# A fitted model's guesses for materials that may not exist (not first-principles results)

Sm2O2Te(103) deposited on Ru(10-10) by ML-r²SCAN+rVV10 (remark: this method failed a lab check) -> ideal work of separation (W_sep) 2.08 J m-2
RuO2(100) deposited on NiSi(001) by ML-r²SCAN+rVV10 (remark: this method failed a lab check) -> ideal work of separation (W_sep) 3.13 J m-2
Cu2SnS3(010) deposited on Ru(0001) by ML-r²SCAN+rVV10 (remark: this method failed a lab check) -> ideal work of separation (W_sep) 2.65 J m-2
I41/amd TiO2(101) on R-3m CdCN2(11-20) by ML-r²SCAN+rVV10 (remark: this method failed a lab check) -> ideal work of separation (W_sep) 0.79 J m-2
Dy(0001) deposited on Ca2Ta2O7(110) by ML-r²SCAN+rVV10 (remark: this method failed a lab check) -> ideal work of separation (W_sep) 1.84 J m-2
BaHBr(001) deposited on Si(111), coincidence cell 2 by ML-r²SCAN+rVV10 (remark: this method failed a lab check) -> ideal work of separation (W_sep) 0.65 J m-2
ZnWO4(010) deposited on NdOBr(001) by ML-r²SCAN+rVV10 (remark: this method failed a lab check) -> ideal work of separation (W_sep) 0.41 J m-2
NaCl(100) deposited on Y2O3(110) by ML-r²SCAN+rVV10 (remark: this method failed a lab check) -> ideal work of separation (W_sep) 0.60 J m-2
WSi2(101) deposited on Ta2N(0001) by ML-r²SCAN+rVV10 (remark: this method failed a lab check) -> ideal work of separation (W_sep) 4.90 J m-2
MgAg(100) deposited on Ag(111) by ML-r²SCAN+rVV10 (remark: this method failed a lab check) -> ideal work of separation (W_sep) 2.06 J m-2
ZrSiS(001) deposited on Ti2AlN(0001), coincidence cell 2 by ML-r²SCAN+rVV10 (remark: this method failed a lab check) -> ideal work of separation (W_sep) 3.02 J m-2
Pt(100) deposited on CaF2(111) by ML-r²SCAN+rVV10 (remark: this method failed a lab check) -> ideal work of separation (W_sep) 0.54 J m-2
ZrGe(010) deposited on Sr2SnS4(100) by ML-r²SCAN+rVV10 (remark: this method failed a lab check) -> ideal work of separation (W_sep) 1.13 J m-2
F-43m BeTe(110) on Fm-3m SrO(100) by ML-r²SCAN+rVV10 (remark: this method failed a lab check) -> ideal work of separation (W_sep) 0.27 J m-2
F-43m CdTe(110) on Pm-3m LaAlO3(110) by ML-r²SCAN+rVV10 (remark: this method failed a lab check) -> ideal work of separation (W_sep) 0.48 J m-2
LaScO3(111) deposited on hexagonal BN(0001) by ML-r²SCAN+rVV10 (remark: this method failed a lab check) -> ideal work of separation (W_sep) 0.44 J m-2
NaTmS2(10-14) deposited on SrTiO3(100), coincidence cell 4 by ML-r²SCAN+rVV10 (remark: this method failed a lab check) -> ideal work of separation (W_sep) 1.65 J m-2
Nb2O5(100) deposited on YNiBi(110) by ML-r²SCAN+rVV10 (remark: this method failed a lab check) -> ideal work of separation (W_sep) 1.37 J m-2
GdNbO4(010) deposited on LaSeF(10-12), coincidence cell 2 by ML-r²SCAN+rVV10 (remark: this method failed a lab check) -> ideal work of separation (W_sep) 0.97 J m-2
CsF(100) deposited on TaSi2(0001) by ML-r²SCAN+rVV10 (remark: this method failed a lab check) -> ideal work of separation (W_sep) 0.83 J m-2
Au(100) deposited on WSi2(110), coincidence cell 2 by ML-r²SCAN+rVV10 (remark: this method failed a lab check) -> ideal work of separation (W_sep) 2.79 J m-2
Sn(100) deposited on PtGe(001), coincidence cell 2 by ML-r²SCAN+rVV10 (remark: this method failed a lab check) -> ideal work of separation (W_sep) 1.43 J m-2
ZrRh3(100) deposited on orthorhombic CsPbBr3(010) by ML-r²SCAN+rVV10 (remark: this method failed a lab check) -> ideal work of separation (W_sep) 1.54 J m-2
YNiBi(110) deposited on InGaN2(100) [wurtzite (11-20)] by ML-r²SCAN+rVV10 (remark: this method failed a lab check) -> ideal work of separation (W_sep) 1.89 J m-2
Fe3Al(110) deposited on Au(111) by ML-r²SCAN+rVV10 (remark: this method failed a lab check) -> ideal work of separation (W_sep) 3.27 J m-2
Ru(10-11) deposited on ZnGa2O4(110) by ML-r²SCAN+rVV10 (remark: this method failed a lab check) -> ideal work of separation (W_sep) 1.92 J m-2
CaMg2Sb2(0001) deposited on SrTe(100) by ML-r²SCAN+rVV10 (remark: this method failed a lab check) -> ideal work of separation (W_sep) 0.64 J m-2
AlB2-type YSi2(11-20) deposited on CuCl(110) by ML-r²SCAN+rVV10 (remark: this method failed a lab check) -> ideal work of separation (W_sep) 0.94 J m-2
P63/mmc Ru(10-10) on Pnma Sn2S3(101), fit 2 by ML-r²SCAN+rVV10 (remark: this method failed a lab check) -> ideal work of separation (W_sep) 2.37 J m-2
PrScO3(100) deposited on GaP(110) by ML-r²SCAN+rVV10 (remark: this method failed a lab check) -> ideal work of separation (W_sep) 1.49 J m-2
Ta3Al2C(110) deposited on K2Pt(111), coincidence cell 2 by ML-r²SCAN+rVV10 (remark: this method failed a lab check) -> ideal work of separation (W_sep) 1.57 J m-2
P-3m1 Nd2O2S(0001) on C2/m Pt3Si(11-1) by ML-r²SCAN+rVV10 (remark: this method failed a lab check) -> ideal work of separation (W_sep) 1.52 J m-2